Pb2Ag2Sr in I4/mmm, neutral strontium vacancy, at the Sr-rich extreme
functional: ML-r²SCAN
E_form: 2.9 eV